Ba2CoTeO6 in C2/m by ML-r²SCAN+U -> shear modulus 47.1 GPa
In0.1875Ga0.8125As/In0.625Al0.3125Ga0.0625P on In0.5625Al0.4375As(001) by ML-HSE06 + SOC (remark: this method failed a lab check) -> electron barrier from the first layer into the second 0.65 eV
InCrS3 in P21/m, Mg on In's site, in the growth that favours it most by ML-r²SCAN+rVV10 with HSE06 band edges (remark: further charges may be stable) -> formation energy with Fermi level in mid gap 0.29 eV
TaIr/aluminum nitride (101̄0) by ML-r2SCAN meta-GGA -> interface energy 2.42 J/m²
molybdenum disilicide (001) with a platinum(001) overlayer by ML-r²SCAN+rVV10 (remark: this method failed a lab check) -> work of separation 5.15 J/m²
Y8Pu7NpI8O16 in P2/c by ML-r2SCAN meta-GGA -> electron effective mass 8.3 electron masses
BaW₄O₁₂ in P6/mmm by ML-r2SCAN meta-GGA -> estimated band gap 0.00 eV
Ag2CdGeS4 in Pmn21, Sb on Ge's site, in the growth that favours it most by ML-r²SCAN with HSE06 band edges (remark: further charges may be stable) -> formation energy with Fermi level in mid gap 0.73 eV
C19H12BrN3O2 in P-1, (11-4) surface by ML-r²SCAN+rVV10 -> ionization energy 5.61 eV
junction between lead titanate and BaₓSr₁₋ₓTiO₃ (x = 0.5) grown on SrZr₀.₅Sn₀.₅O₃(001) by an ML model of a dielectric-dependent hybrid + SOC (remark: this method failed a lab check) -> electron barrier from the first layer into the second 0.09 eV
Ti₂OsGe in Fm3̄m by ML-r²SCAN+rVV10 -> estimated band gap 0.00 eV
NaMn₃CuAs₂O₁₀ in R3m by ML-r²SCAN+U -> electron effective mass 1.42 electron masses
Mn₃Mo₃IrOs₉ in P4/nmm by ML-r2SCAN meta-GGA -> phonon-limited resistivity at 300 K 29.6 μΩ cm
Sc2Ga3N5 in P63mc by ML-r²SCANh -> static dielectric constant 14.2
BaCuAsSe₃ in P3̄ by ML-r²SCAN+rVV10 -> electron effective mass 0.66 electron masses
lanthanum monotelluride/indium phosphide (100) by ML-r²SCAN with HSE06 band edges (remark: this method failed a lab check) -> electron barrier 0.21 eV
tellurium dioxide in P4₁2₁2, Sb_Te by ML-HSE06 hybrid DFT (remark: further charges may be stable) -> transition level above valence band (+1/0) 1.04 eV
ruthenium(0001) on tetragonal yttrium disilicide (001) by ML-r²SCAN+rVV10 (remark: this method failed a lab check) -> work of separation 4.44 J/m²
Ca₂PtSnO₆ in P2₁/c by ML-r2SCAN meta-GGA -> hole mass 2.27 m_e
non-crystalline Ge₂₀Se₆₃Te₁₇ by ML-r²SCAN+rVV10 (remark: a learned potential made the glass) -> formation energy -0.09 eV/atom
NbZnIr in Imma by ML-r2SCAN meta-GGA -> bulk modulus 224 GPa
amorphous As20La16P19Sb45 by ML-r²SCAN+rVV10 (remark: a learned potential made the glass) -> formation energy -0.33 eV/atom
junction between BiGaO₃ and KₓNa₁₋ₓNbO₃ (x = 0.5) grown on NaSbO₃(001) by an ML model of a dielectric-dependent hybrid + SOC (remark: this method failed a lab check) -> electron barrier from the first layer into the second -1.07 eV
Ca₃AsN(110) on boron arsenide (111)B by ML-r²SCAN+rVV10 (remark: this method failed a lab check) -> work of separation 1.80 J/m²
RbLiZn₂O₃ in P4₂/mnm by ML-r2SCAN meta-GGA -> shear modulus 39.0 GPa
ZrPt₂Cd₃(112̄1) slab in P6/mmm by ML-DFT (PBEsol) -> surface energy 1.13 J/m²
NbIrNi in P4/nbm by ML-r2SCAN meta-GGA -> plasma frequency 3.84 eV
HgMoWC in P6/mmm by ML-r2SCAN meta-GGA -> bulk modulus 190 GPa
LaGa₃Bi₂Te₃S₆ in Cmmm by ML-r²SCAN+rVV10 -> bulk modulus 36.4 GPa
non-crystalline As₄₄Si₁₆S₄₀ by an ML model of a learned potential -> density 2.87 g/cm³
Cu₇GaCr₆O₁₄ in R3̄ by ML-r²SCAN+U -> formation energy -1.70 eV per atom
amorphous Ti74N26 oxynitride with 5% N by ML-r²SCAN with HSE06's shift (remark: a learned potential made the glass; this method failed a lab check) -> estimated Tauc gap 3.67 eV